A fitted model's guesses for known or invented materials (not simulated directly):

amorphous Al$_{13}$As$_{11}$Te$_{76}$ (at.%) by ML-r²SCAN+rVV10 (remark: a learned potential made the glass) => E 20.7 GPa
amorphous Sn58In18Al13Mo11 oxide by ML-r²SCAN+rVV10 (remark: a learned potential made the glass) => E 120 GPa